Q: What does ML-r2SCAN with HSE06 band edges give for ErSb on CdTe(110) (remark: this method failed a lab check; 4f levels left out)?
A: The Schottky barrier to the conduction band is 0.09 eV.

Q: What does ML-HSE06+SOC give for GaP/Al0.375Ga0.625As on Ge(110) (remark: this method failed a lab check)?
A: The band offset CBM(Al0.375Ga0.625As) − CBM(GaP) is 0.20 eV.

Q: What does ML-r2SCAN+rVV10 with HSE06 band edges give for a hexagonal Pr (0001) contact to rhombohedral NaScO2 (10-14), lattice match 2 (remark: this method failed a lab check; 4f levels left out)?
A: The Schottky barrier to the conduction band is 1.24 eV.

Task: estimate the ML-RPBE result for a (110)-oriented surface of Ag2 Se4 Si1 Zn1 (space group I-4).
Answer: E_ads(O) from RPBE 0.89 eV